A fitted model's guesses for real and hypothetical materials (not simulated directly).

| Formula | Symmetry | Case | Functional | Remark | Result |
|---|---|---|---|---|---|
| orthorhombic Al3Cu2NaSeTe5 | Pmmn, no. 59 | - | ML-r2SCAN+rVV10 | without LO-TO splitting | top optical phonon 379 cm⁻¹ |
| tetragonal MoO6Sb2 | P42/mnm, no. 136 | Mo–Sb antisite pair, charge: 0 | ML-r2SCAN+U | - | energy to exchange two nearby atoms 0.09 eV |
| Ti2IrCu | Pbca | (001) surface | ML-r²SCAN | - | work function 4.22 eV |
| hexagonal Mg2Sn3Ti3 | P63/mcm, no. 193 | (10-10)-oriented surface | ML-r²SCAN | - | work function 4.27 eV |
| tetragonal KLaNaNbO5 | P4/nmm, no. 129 | Ba_K | ML-r2SCAN with HSE06 band edges | further charges may be stable | transition level above valence band (+1/0) 4.22 eV |
| Zr3Ta7B16N9 | R-3m | - | ML-r²SCAN | - | energy of formation -1.04 eV per atom |
| trigonal C16CuF16N4O8 | P3, no. 143 | - | ML-r2SCAN+rVV10 | - | hole mass 21.4 m_e |
| a-SiO2/a-HfO2 heterostructure with a ternary oxide interlayer of 75 cation% Tc and 25 cation% Y | - | - | ML-r²SCAN | a learned potential made the glass; this method failed a lab check; the HfO2 is largely crystalline | threshold shift -0.247 V |